According to ML-r2SCAN+U, with HSE06's ε∞, Li4Tl3Fe3Sb2O16 (P1, #1) has a low-frequency dielectric constant of 17.0.
At the ML-r2SCAN+U and HSE06 level, Pr2CoO4 (I4/mmm, #139) shows a low-frequency dielectric constant of 42.8.
According to ML-r2SCAN+U and HSE06, KVO(PO4) (Pnma, #62) has a low-frequency dielectric constant of 6.9.
At the ML-r2SCAN+rVV10 level, MnTeS3 (P63, #173) shows a low-frequency dielectric constant of 16.6.
At the ML-r2SCAN meta-GGA level, MgGaZrN3 (Pbcn, #60) shows a low-frequency dielectric constant of 23.9.
According to ML-r2SCAN meta-GGA, RaSc(BO3)F2 (P-62c, #190) has a low-frequency dielectric constant of 10.7.
At the ML-r2SCAN+U, with HSE06's ε∞ level, CdFe3Ta8O24 (P2) shows a low-frequency dielectric constant of 29.5.
At the ML-r2SCAN meta-GGA level, CuHgN2Cl2O8 (I-4m2, #119) shows a low-frequency dielectric constant of 9.2.
At the ML-r2SCAN meta-GGA level, Ge3P4 (Fd-3m, #227) shows a low-frequency dielectric constant of 16.6.
At the ML-r2SCAN and r2SCAN+rVV10 level, NaGaBr4 (Pnma, #62) shows a low-frequency dielectric constant of 5.69.
At the ML-r2SCAN meta-GGA level, K2Cd(CO3)2 (R-3m, #166) shows a low-frequency dielectric constant of 7.1.
At the ML-r2SCAN+U, with HSE06's ε∞ level, KV2Fe2W3O14 (P-1, #2) shows a low-frequency dielectric constant of 16.8.